Fm-3m Ir2P(110) on I-42d CuGaS2(101)
functional: ML-r²SCAN+rVV10 with HSE06 band edges
remark: this method failed a lab check
n-type SBH: 1.3 eV

GdGaO₃(100) contacted by Ho(10-10)
functional: ML-r²SCAN+rVV10 with HSE06 band edges
remark: this method failed a lab check; 4f levels left out
n-type SBH: 1.4 eV

Fm-3m Co2MnAl(100) on P-3m1 Mg3Nb6O11(11-20)
functional: ML-r²SCAN+rVV10 with HSE06 band edges
remark: this method failed a lab check
n-type SBH: 0.6 eV

CsBr(110) contacted by ThNi₂(0001)
functional: ML-r²SCAN+rVV10 with HSE06 band edges
remark: this method failed a lab check
n-type SBH: 2.4 eV

P63/mmc Cd(10-10) on Fm-3m LiI(100)
functional: ML-r²SCAN+rVV10 with HSE06 band edges
remark: this method failed a lab check
n-type SBH: 2.6 eV

SnSb₂Te₄(0001) contacted by PdSi(011)
functional: ML-r²SCAN+rVV10 with HSE06 band edges
remark: this method failed a lab check
n-type SBH: -0.2 eV

HfSe₃(101) contacted by MgAg(100)
functional: ML-r²SCAN+rVV10 with HSE06 band edges
remark: this method failed a lab check
n-type SBH: 0.6 eV

cubic ZnS(110) contacted by HfRu(100)
functional: ML-r²SCAN+rVV10 with HSE06 band edges
remark: this method failed a lab check
n-type SBH: 1.2 eV

Fm-3m YH2(111) on Amm2 La4O4Se3(100)
functional: ML-r²SCAN+rVV10 with HSE06 band edges
remark: this method failed a lab check
n-type SBH: 0.3 eV

ZnGa₂Te₄(100) contacted by HfN(100)
functional: ML-r²SCAN+rVV10 with HSE06 band edges
remark: this method failed a lab check
n-type SBH: 1.1 eV

Fd-3m ScNi2(110) on Pnma MoO3(100)
functional: ML-r²SCAN+rVV10 with HSE06 band edges
remark: this method failed a lab check
n-type SBH: 0.1 eV

Ba₃As₂O₈(01-12) contacted by NbP(001)
functional: ML-r²SCAN+rVV10 with HSE06 band edges
remark: this method failed a lab check
n-type SBH: 1.5 eV